ML-r2SCAN+rVV10 predicts that Rb2FeO(O2)F4 in Cmc21 has an E_f of -2.0 eV per atom.